Output of a DFT surrogate for real and hypothetical materials (not first-principles results)

Within ML-r2SCAN+U on a learned potential's paths, O migration by the vacancy mechanism in MgMnSe2O7 (R-3) (charge: -2, path: the easiest) is found to have a diffusion energy barrier of 0.66 eV. BaSn3Co5Mn3F24 (P1) was studied in ML-HSE06 hybrid DFT, where its formation energy from the elements equals -2.63 eV atom⁻¹. CuAu(101) on C(110) (diamond structure) was studied in ML-r2SCAN+rVV10 with HSE06 band edges, where its n-type SBH equals 4.04 eV. Within ML-HSE06 hybrid DFT, a Ba-on-Mg substitution in MgSiP2 (Pmc21) (remark: further charges may be stable) is found to have a (0/1-) CTL above the VBM of 2.03 eV. CsInSb2 (Pna21) was studied in ML-r2SCAN+rVV10, where its compression modulus equals 21.2 GPa. Within ML-DD-RSH-CAM, a C-on-O substitution in Sr2CoTaO6 (Fm-3m) (remark: further charges may be stable) is found to have a (1+/0) CTL above the VBM of 3.09 eV. Within ML-PBE0, ordered Sr0.75Ca0.25O (Pm-3m) is found to have an estimated band gap of 5.60 eV. Within ML-r2SCAN meta-GGA, amorphous Si–B–Ba–O–N (29.2 at.% Si, 5.9 at.% B, 1.8 at.% Ba, 51.1 at.% O and 12 at.% N) (remark: a learned potential made the glass) is found to have a static dielectric constant ε_0 of 5.05. Within ML-HSE06 + SOC, a MgS/InAlAs (In fraction 0.6875) heterostructure (substrate: In0.25Ga0.75As(001)) (remark: this method failed a lab check) is found to have a valence band offset of MgS with respect to In0.6875Al0.3125As of -2.39 eV. Within ML-HSE06 hybrid DFT, amorphous Ta19.5Si10.5O69.9 (remark: a learned potential made the glass) is found to have an estimated E_g (with band tails) of 4.89 eV. Within ML-r2SCAN meta-GGA, amorphous Te18.6Bi11.4Pb8O62.1 (remark: a learned potential made the glass) is found to have a static dielectric constant ε_0 of 23.4. Within ML-r2SCAN with HSE06 band edges, a Te-site vacancy in Ca2CdTe3 (Pnma) (in the growth that favours it most) (remark: further charges may be stable) is found to have a defect formation energy with E_F halfway between the VBM and CBM of 1.65 eV. Within ML-r2SCAN meta-GGA, the (20-21) surface of Cs2S2O6 (P63mc) is found to have a valence band maximum below the vacuum level of 6.34 eV. Within ML-HSE06 + SOC, an AlAsSb (Sb fraction 0.25)/Zn0.375Cd0.1875Mg0.4375S0.4375Se0.5625 heterostructure (substrate: Al0.125Ga0.875Sb(001)) (remark: this method failed a lab check) is found to have a conduction band offset of Zn0.375Cd0.1875Mg0.4375S0.4375Se0.5625 with respect to AlAs0.75Sb0.25 of -0.14 eV. Within ML-HSE06 + SOC, a CdMgTe (Cd fraction 0.125)/InAlAs (In fraction 0.0625) heterostructure (substrate: InP(001)) (remark: this method failed a lab check) is found to have a valence band offset of Cd0.125Mg0.875Te with respect to In0.0625Al0.9375As of -0.11 eV. Zn2ScNbO6 (R3) was studied in ML-r2SCAN meta-GGA, where its formation energy from the elements equals -2.63 eV atom⁻¹. Ba14Na21SrRe2N10 (C2/m) was studied in ML-r2SCAN meta-GGA, where its estimated band gap equals 0.00 eV. Within ML-r2SCAN meta-GGA, amorphous FeBP (atomic ratio Fe:B:P = 52:34:14) (remark: a learned potential made the glass) is found to have a density ρ of 6.39 g/cc. Within ML-r2SCAN+rVV10 with HSE06 band edges, the Sc2Si2O7(111)–La(111) interface is found to have an n-type SBH of 1.36 eV. Within ML-r2SCAN+rVV10 with HSE06 band edges, Fd-3m NdMg2(110) on R-3c GaF3(0001) (remark: this method failed a lab check; 4f levels left out) is found to have an n-type SBH of 0.45 eV. a SiC(110) [F-43m]/orthorhombic Sc2Te3(001) junction was studied in ML-r2SCAN+rVV10 with HSE06 band edges, where its valence band offset of SiC with respect to Sc2Te3 equals -1.53 eV. La2Ir5B2 (R-3m) was studied in ML-r2SCAN meta-GGA, where its estimated band gap equals 0.00 eV. Within ML-r2SCAN+rVV10 with HSE06 band edges, a rhombohedral NaErS2(0001)/tetragonal AgIn5Se8(001) junction (remark: 4f levels left out) is found to have a valence band offset of NaErS2 with respect to AgIn5Se8 of 0.67 eV. a TiAl3/4H-SiC(000-1) Schottky junction was studied in ML-r2SCAN meta-GGA, where its interfacial energy per unit area (γ_int) equals 1.61 J/m².